Estimated by a model fitted to DFT

- zincblende InP (F-43m), vacancy-nitrogen pair (v<sub>In</sub>–N<sub>P</sub>): ML-hybrid DFT (HSE06) (remark: shallow levels aren't counted) (2-/1-) charge transition level above the VBM 0.65 eV
- low quartz (O<sub>2</sub>Si), vacancy-boron pair (v<sub>Si</sub>–B<sub>Si</sub>): ML-estimated hybrid DFT (HSE06) (remark: shallow levels aren't counted) (5-/4-) charge transition level above the VBM 6.28 eV